Estimated by a model fitted to DFT

rhombohedral Bi(01-15)/cubic HfRu(100) stack by ML-estimated r2SCAN+rVV10 -> work of interfacial separation 2.57 J m⁻²
rhombohedral Sb(01-15)/tetragonal Ba2ZrO4(001) stack by ML-estimated r2SCAN+rVV10 (remark: this method failed a lab check: work of separation) -> work of interfacial separation 0.44 J m⁻²
monoclinic NdSe2(100)/cubic GaAs(110) stack by ML-estimated r2SCAN+rVV10 -> work of interfacial separation 0.52 J m⁻²
orthorhombic Cu3Sn(001)/cubic BaZrO3(100) stack by ML-estimated r2SCAN+rVV10 (remark: this method failed a lab check: work of separation) -> work of interfacial separation 0.94 J m⁻²
cubic PdSb2(100)/cubic TaC(100) stack by ML-estimated r2SCAN+rVV10 -> work of interfacial separation 1.23 J m⁻²
Pnma PtSi(100) on Fm-3m Li2S(111) by ML-estimated r2SCAN+rVV10 (remark: this method failed a lab check: work of separation) -> work of interfacial separation 0.97 J m⁻²
trigonal BaMg2P2(0001)/tetragonal BiOCl(001) stack by ML-estimated r2SCAN+rVV10 -> work of interfacial separation 0.47 J m⁻²
tetragonal BiOI(001)/orthorhombic Ca3Ti2O7(100) stack by ML-estimated r2SCAN+rVV10 -> work of interfacial separation 0.37 J m⁻²